Estimates, from a fitted model

# ML-estimated coefficient of thermal conductivity [W m⁻¹ K⁻¹]; ML-estimated enthalpy of formation [eV/atom]; ML-estimated atomic volume Ω [Å^3]; ML-estimated bulk modulus [GPa]
Nb2PdS6: 13.0, -0.9, 18.96, 51
Rb2CuO2: 1.72, -1.2, 20.8, 36.1
Ba1.3Sr0.7WO5: 1.35, -2.9, 14.96, 90
Pr3Al5O12: 7.7, -3.6, 11.54, 173
SmCrSb: 2.87, -0.70, 23.1, 72
Ca2.958Mn0.0029Al1.94Fe0.099Cu0.0001Si3O12: 7.2, -3.4, 10.39, 169
monoclinic trifluoroarsine (P21/c, no. 14): 1.27, -2.2, 16.25, 9.8
zinc monoiodide: 2.59, -0.62, 32.8, 19.5
Ag2BiCl5: 0.271, -0.8, 25.4, 26.0
Zn0.9Cd0.1Se: 5.2, -0.8, 23.3, 63
Ca1.004Mg0.982Al0.011Mn0.003Ir0.4C1.6O6: 3.69, -2.3, 10.87, 102
TbDyP2: 6.6, -1.7, 22.6, 95
Sr4DyBi3O10: 1.11, -2.4, 17.26, 61
HfKSb: 5.2, -0.54, 29.9, 35.9
Tl2ZnSb2S5: 0.67, -0.46, 25.7, 24.7
monoclinic Li4Mo5H4Se2O23 (C2, no. 5): 1.41, -1.7, 12.34, 34.1
Ta0.59W0.41 (Im-3m): 64, -0.09, 17.07, 237
Ni0.6Ba0.4: 8.5, -0.10, 26.1, 33.4
CeSSbSe2: 0.61, -1.3, 26.2, 52
RbSe: 0.84, -1.1, 39.7, 16.3
Na4P2S7: 1.33, -0.9, 23.1, 20.6
In5Ga3O12: 12.2, -2.1, 11.89, 191
ZrRuBi: 7.8, -0.48, 20.7, 135
AsSiTe3: 0.95, -0.11, 29.5, 32.5